Neural-network predictions for materials that may not exist (not calculations):

an ML model of the study of a defect (r2SCAN, against HSE06's band edges) predicts that a La_Ba center in BaSO4 (barium sulfate) (I-42m) (remark: further charges may be stable) has a defect formation energy at mid-gap under the most favorable growth conditions of 0.4 eV.

an ML model of the study of a defect (r2SCAN, against HSE06's band edges) predicts that a Si_Al center in AlNbO4 (aluminium niobate) (C2/m) (remark: further charges may be stable) has a defect formation energy at mid-gap under the most favorable growth conditions of -0.6 eV.